According to ML-r2SCAN+rVV10, PtSe₂ monolayer on a VN(100) electrode has an energy per unit area to separate the interface into unrelaxed slabs of 0.8 J/m^2.

According to ML-r2SCAN+rVV10, SnSe₂ monolayer on a CoSi₂(110) electrode has an energy per unit area to separate the interface into unrelaxed slabs of 3.5 J/m^2.

According to ML-r2SCAN+rVV10, MoTe₂ monolayer on an Ag(110) electrode has an energy per unit area to separate the interface into unrelaxed slabs of 0.8 J/m^2.

At the ML-r2SCAN+rVV10 level, SnS monolayer on a Pd(100) electrode shows an energy per unit area to separate the interface into unrelaxed slabs of 2.5 J/m^2.

According to ML-r2SCAN+rVV10, SnSe monolayer on a Ta₂Se electrode has an energy per unit area to separate the interface into unrelaxed slabs of 0.4 J/m^2.

At the ML-r2SCAN+rVV10 level, ZrS₂ monolayer on an IrTe₂ electrode shows an energy per unit area to separate the interface into unrelaxed slabs of 0.3 J/m^2.

According to ML-r2SCAN+rVV10, GeS monolayer on a Cu(110) electrode has an energy per unit area to separate the interface into unrelaxed slabs of 1.7 J/m^2.

According to ML-r2SCAN+rVV10, PtSe₂ monolayer on a ZrC(100) electrode has an energy per unit area to separate the interface into unrelaxed slabs of 0.8 J/m^2.

At the ML-r2SCAN+rVV10 level, α-In₂Se₃ monolayer (octahedral In down) on a Cu(100) electrode shows an energy per unit area to separate the interface into unrelaxed slabs of 1.6 J/m^2.

At the ML-r2SCAN+rVV10 level, ZrS₃ monolayer on a Sn(100) electrode shows an energy per unit area to separate the interface into unrelaxed slabs of 0.4 J/m^2.

At the ML-r2SCAN+rVV10 level, monolayer BiOCl on NiSi2(111) shows an energy per unit area to separate the interface into unrelaxed slabs of 0.3 J/m^2.

According to ML-r2SCAN+rVV10, PdSe₂ monolayer on a Ru(10-11) electrode has an energy per unit area to separate the interface into unrelaxed slabs of 4.4 J/m^2.

According to ML-r2SCAN+rVV10, PdSe₂ monolayer on a CoSi₂(110) electrode has an energy per unit area to separate the interface into unrelaxed slabs of 2.5 J/m^2.

At the ML-r2SCAN+rVV10 level, monolayer BiOBr on As(0001) shows an energy per unit area to separate the interface into unrelaxed slabs of 0.2 J/m^2.

At the ML-r2SCAN+rVV10 level, GeSe monolayer on a Ca₂N electrode shows an energy per unit area to separate the interface into unrelaxed slabs of 2.3 J/m^2.

At the ML-r2SCAN+rVV10 level, monolayer PtTe2 on ZrSiS shows an energy per unit area to separate the interface into unrelaxed slabs of 0.3 J/m^2.

At the ML-r2SCAN+rVV10 level, WSi₂N₄ monolayer on a Re(0001) electrode shows an energy per unit area to separate the interface into unrelaxed slabs of 0.5 J/m^2.

According to ML-r2SCAN+rVV10, h-BN monolayer on a NbN(100) electrode has an energy per unit area to separate the interface into unrelaxed slabs of 0.5 J/m^2.

At the ML-r2SCAN+rVV10 level, monolayer ZrNCl on Pt(100) shows an energy per unit area to separate the interface into unrelaxed slabs of 0.4 J/m^2.

At the ML-r2SCAN+rVV10 level, Bi₂Se₃ monolayer on a TaC(100) electrode shows an energy per unit area to separate the interface into unrelaxed slabs of 0.7 J/m^2.

At the ML-r2SCAN+rVV10 level, ZrNCl monolayer on a VN(100) electrode shows an energy per unit area to separate the interface into unrelaxed slabs of 0.5 J/m^2.

At the ML-r2SCAN+rVV10 level, WSSe monolayer (Se side down) on a Ru(11-20) electrode shows an energy per unit area to separate the interface into unrelaxed slabs of 1.4 J/m^2.

At the ML-r2SCAN+rVV10 level, monolayer MoS2 on TiSe2 shows an energy per unit area to separate the interface into unrelaxed slabs of 0.3 J/m^2.

At the ML-r2SCAN+rVV10 level, WSSe monolayer (Se side down) on a PdTe₂ electrode shows an energy per unit area to separate the interface into unrelaxed slabs of 0.3 J/m^2.

According to ML-r2SCAN+rVV10, PtS₂ monolayer on a Ta(110) electrode has an energy per unit area to separate the interface into unrelaxed slabs of 5.4 J/m^2.

At the ML-r2SCAN+rVV10 level, HfSe₂ monolayer on a Sn(100) electrode shows an energy per unit area to separate the interface into unrelaxed slabs of 0.4 J/m^2.

According to ML-r2SCAN+rVV10, ZrS₂ monolayer on a NbC(100) electrode has an energy per unit area to separate the interface into unrelaxed slabs of 1.1 J/m^2.

According to ML-r2SCAN+rVV10, MoTe₂ monolayer on a NbSe₂ electrode has an energy per unit area to separate the interface into unrelaxed slabs of 0.3 J/m^2.

According to ML-r2SCAN+rVV10, WSSe monolayer (S side down) on a Rh(111) electrode has an energy per unit area to separate the interface into unrelaxed slabs of 1.4 J/m^2.

At the ML-r2SCAN+rVV10 level, WSSe monolayer (Se side down) on a ZrSiTe electrode shows an energy per unit area to separate the interface into unrelaxed slabs of 0.3 J/m^2.

At the ML-r2SCAN+rVV10 level, PdSe₂ monolayer on a TaC(100) electrode shows an energy per unit area to separate the interface into unrelaxed slabs of 1.5 J/m^2.

According to ML-r2SCAN+rVV10, monolayer SnSe on Pb(110) has an energy per unit area to separate the interface into unrelaxed slabs of 0.5 J/m^2.